| crystal | space group | functional | result |
|---|---|---|---|
| Y4Pd12Sn | No. 229 | ML-r²SCAN | crystallographic density D_x 10 g/cm^3 |
| Li2ZnSn | No. 216 | ML-r²SCAN | highest longitudinal-optic (LO) polar mode frequency 344 cm⁻¹ |
| Cs2BrF | P4/nmm | ML-r2SCAN with spin–orbit coupling | SOC-corrected r2SCAN band gap 5.0 eV |
| Sr10Mg14SnAs18 | No. 173 | ML-r2SCAN+rVV10 | pressure coefficient of the band gap dE_g/dP -4 meV/GPa |
| Ba2Zn2P2O | No. 12 | ML-r²SCAN | vibrational free energy at 1000 K -398 meV atom⁻¹ |
| YCuPdIn | No. 99 | ML-r²SCAN | optical absorption per unit volume of a small spherical particle in water between 700 and 1350 nm 5.1 μm²/μm³ |
| Ca2CoB10 | No. 55 | ML-r²SCAN | ρ × λ (best axis) 61 ×10⁻¹⁶ Ω m² |
| V2CoAg | I4/mmm | ML-r²SCAN | molecular-field ordering temperature 497 K |
| Ra6Te3SeS2 | No. 12 | ML-r2SCAN+rVV10 | constant-volume specific heat capacity at 298 K 0.16 kJ/(kg K) |
| BaCuZnPSe | No. 62 | ML-HSE06+D3 | estimated smallest valence-to-conduction band separation at the same k-point 1.0 eV |
| CrIr2Te6 | No. 13 | ML-r2SCAN+rVV10 | single-crystal elastic constant C11 117 GPa |
| Yb3Mg3Au2Al | No. 189 | ML-r²SCAN | optical absorption per unit volume of a small spherical particle in water between 400 and 700 nm 22 μm²/μm³ |